Surrogate-model predictions

- RhTe (10-10) covered by IrGe4 (10-11): estimated r2SCAN+rVV10 work of interfacial separation 1.3 J/m2
- Lu (0001) covered by W2C (111): estimated r2SCAN+rVV10 work of interfacial separation 4.1 J/m2
- C2/c Cu6Sn5(001) on Im-3m W(110): estimated r2SCAN+rVV10 work of interfacial separation 3.4 J/m2
- MgGeAs2 (110) covered by WSi2 (001): estimated r2SCAN+rVV10 (remark: this method failed a lab check: work of separation) work of interfacial separation 1.5 J/m2